Estimates, from a fitted model

Columns: ML-estimated lattice thermal conductivity [W m⁻¹ K⁻¹]; ML-estimated highest optical mode frequency [cm^-1]; ML-estimated volume per atom [Å³]; ML-estimated bulk modulus [GPa]
Yb0.94Fe4Sn1.207Sb10.863 1.22, 256, 22.2, 90
AlSiSe 19.7, 501, 23.1, 35
AlKMg2Se4 1.98, 393, 26.5, 31
Rb1.3Gd2Se5Cu2.7 1.29, 212, 24.3, 44
Na3Ga2As3 1.43, 266, 23.2, 35
Pr0.9Fe3.92Ni0.08Sb12 1.25, 254, 22.3, 90
SrCa1.92Ba0.08As2 2.31, 210, 30.4, 37
GdZrAs 6.9, 218, 22.8, 80
YbZn2O2 4.13, 467, 13.61, 110
MnMoAs 8.8, 301, 14.71, 130
Na3Al2Cd3As5 1.23, 330, 23.2, 44
Sb2CI 1.62, 782, 28.7, 27
Rb3Ag3Sb2 0.59, 189, 33.3, 19
Cu0.8Ag0.2GaTe2 3.19, 215, 27.5, 48
ordered AgI0.5Br0.5 0.359, 130, 30.5, 27
Be3As2 15.5, 602, 14.31, 80